## Ir(111)/LaInO3(100) stack
ML-r²SCAN+rVV10 with HSE06 band edges results
electron Schottky barrier: 1.94 eV

## Pd(001)/Ca-terminated CaZrO3(010) stack
ML-r²SCAN+rVV10 with HSE06 band edges results
electron Schottky barrier: 2.65 eV

## Ni(111) on CaTiO3(001) (orthorhombic perovskite structure)
ML-r²SCAN+rVV10 with HSE06 band edges results
electron Schottky barrier: 0.29 eV

## Pt3Sn(111) on Ta2O5(100) (B-type pentoxide structure)
ML-r²SCAN+rVV10 with HSE06 band edges results
electron Schottky barrier: 0.97 eV

## CuPd(110)/Ta3N5(011) stack
ML-r²SCAN+rVV10 with HSE06 band edges results
electron Schottky barrier: 0.33 eV

## Co(0001) on BaF2(111) (fluorite structure)
ML-r²SCAN+rVV10 with HSE06 band edges results
electron Schottky barrier: 3.29 eV

## Fe(110)/SrO(110) stack
ML-r²SCAN+rVV10 with HSE06 band edges results
electron Schottky barrier: 1.22 eV

## V(110)/β-gallia-structured Ga2O3(100) stack
ML-r²SCAN+rVV10 with HSE06 band edges results
electron Schottky barrier: 0.11 eV

## Zn(0001)/NaTaO3(001) stack
ML-r²SCAN+rVV10 with HSE06 band edges results
electron Schottky barrier: 0.13 eV

## V(110)/WO3(001) stack
ML-r²SCAN+rVV10 with HSE06 band edges results
electron Schottky barrier: -0.01 eV

## Al3Sc(111)/baddeleyite-structured HfO2(−111) stack
ML-r²SCAN+rVV10 with HSE06 band edges results
electron Schottky barrier: 1.58 eV

## Sb(0001) on Li3PO4(110) (lithiophosphate structure)
ML-r²SCAN+rVV10 with HSE06 band edges results
electron Schottky barrier: 5.33 eV